# Output of a DFT surrogate for real and hypothetical materials

[ML-r2SCAN] Nb4CrC4 (I4/m): G = 152 GPa
[ML-r2SCAN] ScNi2Si2 (I4/mmm): G = 69 GPa
[ML-r2SCAN+rVV10] CaBe5P4 (P21/c): G = 63 GPa
[ML-r2SCAN] Ca2ScIn3 (Pmmm): G = 26.3 GPa
[ML-r2SCAN] Zr3V4Zn9Co12 (P6mm): G = 69 GPa
[ML-r2SCAN] Th4Cr2Co2Si6CSe2 (I4/mmm): G = 75 GPa
[ML-PBEsol] CeScGe (I4/mmm): G = 38.2 GPa
[ML-r2SCAN] Na2Zn(OH)4 (P21/c): G = 16.7 GPa
[ML-r2SCAN] ScPd4Al3 (P4/mmm): G = 51 GPa
[ML-r2SCAN] Ba4Zr7Ir3O21 (Pmm2): G = 84 GPa
[ML-r2SCAN] LaCuAu3 (Cmcm): G = 20.4 GPa
[ML-r2SCAN] Ti2Pt5Ag4Pb (P4/mmm): G = 47.0 GPa